Surrogate-model predictions

Formula; Space group; System; Functional; Remark; Transition level below conduction band (-1/-2) [eV]
rutile SnO2; P42/mnm; Na on Sn's site next to P on Sn's site; ML-HSE06; shallow levels aren't counted; 1.39